The material of interest, BaCu3Pd4S12, has an ML-estimated high-frequency dielectric constant of 16.5.
The material of interest, F18WZr3, has an ML-estimated high-frequency dielectric constant of 1.73.
The material of interest, Bi4Br2CaO9Sc2, has an ML-estimated high-frequency dielectric constant of 4.91.